Estimates for ideal, clean interfaces

| crystal | method | remark | ideal work of separation (W_sep) [J/m^2] |
|---|---|---|---|
| BiInO₃(110) [Pna2₁] with a ThGe(100) [Fm3̄m] overlayer | ML-predicted r2SCAN+rVV10 | this method failed a lab check: work of separation | 1.3 |
| TlErS₂(0001) [R3̄m] with a W(110) [Pm3̄n] overlayer | ML-predicted r2SCAN+rVV10 | this method failed a lab check: work of separation | 1.6 |
| P212121 KAs(001) on Fm-3m CdO(100) | ML-predicted r2SCAN+rVV10 | - | 0.5 |
| Rb₂S₃(010) [Cmc2₁] with a LaMg₃(110) [Fm3̄m] overlayer | ML-predicted r2SCAN+rVV10 | this method failed a lab check: work of separation | 2.4 |
| K₂MgH₄(001) [I4/mmm] with a ZnGa₂O₄(100) [Fd3̄m] overlayer | ML-predicted r2SCAN+rVV10 | - | 0.9 |
| Fm-3m LaP(100) on C2/m Ga2O3(100) | ML-predicted r2SCAN+rVV10 | - | 0.6 |
| TbZn(110) [Pm3̄m] with a MoSi₂(101) [I4/mmm] overlayer | ML-predicted r2SCAN+rVV10 | - | 3.1 |
| InSe(0001) [R3m] with a CaSb₂O₆(101̄1) [P3̄1m] overlayer | ML-predicted r2SCAN+rVV10 | - | 0.3 |